Predictions of a model fitted to DFT for materials that may not exist (not simulated directly):

Calculations on Cs2O2 (Immm) with ML-r2SCAN+rVV10 yield a splitting of the top two valence bands of 0.527 eV.